Estimates, from a fitted model

Columns: ML-estimated longitudinal wave velocity [km s⁻¹]; ML-estimated T_m [kelvins]
Ge2 Mg1 Ni2 Si1 = 5.7 1200
Zr2AlC0.46N0.54 = 7.0 2300